Estimated by a model fitted to DFT

[estimated HSE06] zinc-blende InP, Ga on In's site next to Na on In's site: association energy for Ga_In(0) + Na_In(0) → Ga_In–Na_In(0) = 0.17 eV
[estimated HSE06 hybrid DFT] diamond cubic Si [Fd-3m], interstitial Cu next to interstitial vanadium (V, which isn't a vacancy) (remark: shallow levels aren't counted): (0/+) charge transition level above the VBM = 0.69 eV
[surrogate HSE06] 3C-SiC, nearest-neighbour pair of As occupying one C site and O on the Si sublattice (remark: shallow levels aren't counted): location of ε(+2/+1) above the valence band edge = 0.17 eV
[ML-HSE06] monoclinic HfO2 [P21/c], first-neighbour pair formed by the H interstitial and Na at an interstitial site (remark: shallow levels aren't counted): position of the +2/0 level above the VBM = 3.74 eV